Neural-network predictions for real and hypothetical materials (not first-principles results).

According to ML-r2SCAN with HSE06 band edges, O substituting for P in Zn7Cd8MoSi16P32 (I-4) (in the growth that favours it most) (remark: further charges may be stable) has a formation energy for E_F in the middle of the band gap of 1.92 eV.
According to ML-HSE06 on a learned potential's paths, Ba migration by the vacancy mechanism in Cs4Ba5PoC6O21 (P1) (charge: 2, path: the easiest) has a migration energy of 1.02 eV.
At the ML-r2SCAN+rVV10 with HSE06 band edges level, Sb substituting for Te in BaGeTe2 (C2/c) (remark: further charges may be stable) shows a (+1/0) CTL above the VBM of 0.39 eV.
According to ML-r2SCAN+rVV10, R-3 ZnPdF6(0001) on Pmn21 Ag3AsS4(010) (remark: this method failed a lab check) has an interface separation energy of 0.70 J m⁻².
At the ML-r2SCAN+U level, TlZr2TiF11 (C2/m) shows a shear modulus G of 27.7 GPa.
According to ML-PBEsol, the (0 0 1) Tc4GeSi surface (P4/mmm) has a work function φ of 4.76 eV.
At the ML-r²SCAN level, Ga3ZnCo3 (Pmma) shows a shear modulus G of 75 GPa.
At the ML-r2SCAN with HSE06 band edges level, S on F's site in K4Sb3IF22 (R3) (in the growth that favours it most) (remark: further charges may be stable) shows a formation energy for E_F in the middle of the band gap of 3.11 eV.
At the ML-HSE06 + spin-orbit coupling level, the InxAl1−xSb (x = 0.375)–HgxCd1−xTe (x = 0.5) heterointerface on a (001) InP substrate (remark: this method failed a lab check) shows a valence band offset E_v(In0.375Al0.625Sb) − E_v(Hg0.5Cd0.5Te) of 0.13 eV.
At the ML model of a dielectric-dependent hybrid + spin-orbit coupling level, KTaO3/NaSbO3 on PrScO3(001) (remark: this method failed a lab check) shows a valence band offset E_v(KTaO3) − E_v(NaSbO3) of 0.36 eV.
At the ML-r2SCAN+D3 level, amorphous As21Sb12Se67 (remark: a learned potential made the glass) shows an energy of formation per atom of -0.04 eV per atom.
According to ML-r²SCAN, Cr2Ge (Pnma) has a predicted electronic band gap of 0.00 eV.
At the ML-r²SCAN level, the (0 0 1) K4GeO4 surface (P2_1/c) shows a surface energy γ of 0.39 J m⁻².
At the ML-r²SCAN level, Hf4SeS (P-6m2) shows a K_0 of 137 GPa.
At the ML-r2SCAN+rVV10 level, the Ir(001)/NaCl(110) interface (remark: this method failed a lab check) shows a work of interfacial separation per unit area of 0.78 J m⁻².
At the ML-r²SCAN level, Pb2AgFeLa6Na23 (Pmmn) shows a predicted electronic band gap of 0.00 eV.
According to ML-r²SCAN, the (1 1 2) Nb3Ti5 surface (P4/mmm) has a work function φ of 4.13 eV.
At the ML-HSE06 + spin-orbit coupling level, AlP0.6875Sb0.3125/CdS0.75Te0.25 on Zn0.375Cd0.625S(001) (remark: this method failed a lab check) shows a conduction band offset E_c(CdS0.75Te0.25) − E_c(AlP0.6875Sb0.3125) of -0.59 eV.
According to ML-r2SCAN+rVV10 with HSE06 band edges, HgIn(01-12)/TeO2(101) (remark: this method failed a lab check) has an n-SBH of 1.28 eV.
According to ML-r2SCAN+rVV10 with HSE06 band edges, N substituting for O in Sb4P6O18 (P2_1/c) (in the growth that favours it most) (remark: further charges may be stable) has a formation energy for E_F in the middle of the band gap of 0.99 eV.
According to ML-r2SCAN+U, VSr5O6 (C2/m) has an average linear thermal expansion coefficient at room temperature of 12.7 10⁻⁶/K.
According to ML-r²SCAN, a neutral Sc vacancy in Sc5Hf2O12 (P-3m1) (Sc-rich) has a formation enthalpy of 11.42 eV.
According to ML-HSE06 + spin-orbit coupling, Si/Si0.15625Ge0.84375 on Si(001) (remark: this method failed a lab check) has a valence band offset E_v(Si) − E_v(Si0.15625Ge0.84375) of -0.88 eV.
At the ML-r²SCAN level, the (0 1 0) HfCuRbSe3 surface (Cmcm) shows a surface energy γ of 0.31 J m⁻².
At the ML-r2SCAN+rVV10 level, monolayer MoSSe (Se side down) on Ti(11-20) shows an unrelaxed separation energy per unit area of 3.10 J m⁻².
At the ML-r2SCAN+rVV10 with HSE06 band edges level, Sb(0001) on Sn-ended SrSnO3(010) (orthorhombic perovskite structure) shows an n-SBH of 1.05 eV.
According to ML-HSE06, Cs2CB4O9 (C2) has a predicted electronic band gap of 6.70 eV.
At the ML-HSE06 level, CrTi2V2O8 (Pc) shows a predicted electronic band gap of 1.66 eV.
At the ML-r²SCAN level, Ni3Sn (Cmcm) shows an average linear thermal expansion coefficient at room temperature of 12.9 10⁻⁶/K.
According to ML-r²SCAN, largely disordered Zr3Cu in contact with amorphous ZrO2, interfacial oxygen 7 nm⁻² (remark: a learned potential made the glass; this method failed a lab check) has an eWF of 3.57 eV.
At the ML-r2SCAN+rVV10 level, a-SiO2–Y2O3–B2O3 (86.4 mol% SiO2, 11.4 mol% Y2O3, 2.3 mol% B2O3) (remark: a learned potential made the glass) shows a density (d) of 2.85 g/cm^3.
At the ML-r²SCAN level, Sr3Mg2Y4 (C2/m) shows a plasma frequency ω_p of 1.57 eV.